crystal	method	remark	result
Pt(001)/brookite-type TiO₂(110)	ML-r2SCAN+rVV10 with HSE06 band edges	-	electron barrier 0.80 eV
amorphous SiTaGeOx (Si:Ta:Ge = 69:20:11)	ML-r2SCAN meta-GGA	a learned potential made the glass	static dielectric constant 5.61